{"formula": "orthorhombic BaRhPdGe2", "sg": "#16", "xc": "ML-r2SCAN meta-GGA", "unscreened plasma energy (minimum over polarisation directions) [eV]": 2.36}
{"formula": "rhombohedral Sr3MgZn8", "sg": "#160", "xc": "ML-r2SCAN meta-GGA", "elastic stiffness C13 [GPa]": 30}
{"formula": "Y2Zr6GaSn3Pt2", "sg": "P63/mcm", "xc": "ML-r2SCAN meta-GGA", "atomisation energy per atom including spin-orbit effects [eV/atom]": 5.40}
{"formula": "P63/mmc YSF(10-10) on P3121 Te(10-10)", "xc": "ML-r2SCAN+rVV10 with HSE06 band edges", "conduction band offset of YSF with respect to Te [eV]": 1.02}